ML-r2SCAN+rVV10 gives Te15H30O4 [I41cd] an electron effective mass of 0.74 electron masses.
ML-r2SCAN predicts that amorphous Al41Sb39Mg20 oxynitride with 24% N (remark: a learned potential made the glass) has a formation energy of -2.05 eV/atom.
ML-r2SCAN+rVV10 predicts that ML GeS on a Ta2Se electrode has a unrelaxed work of separation of 0.33 J/m².
an ML model of a dielectric-dependent hybrid + spin-orbit coupling predicts that the junction between KxAg1−xSbO3 (x = 0.5) and PbHfO3 (substrate: KTa0.5Sb0.5O3(001)) (remark: this method failed a lab check) has a hole barrier from the first layer into the second of -0.41 eV.